Rb₂Mg₅P₄ (space group Cmcm, #63) / ML-DFT (r2SCAN) / energy difference between the first and second conduction bands: 0.28 eV
Ni₂Pb₃O₈ (space group C2/m, #12) / ML-r2SCAN+U shifted to the HSE06 gap / Δn(589 nm): 0.187
Rb₂TlMo₃As₃O₁₈ (space group P2₁, #4) / ML-DFT (r2SCAN) / density-of-states mass md* for holes: 9.0 m₀
BaPdSb (space group I41md) / ML-r2SCAN+rVV10 / Debye temperature TD: 205 K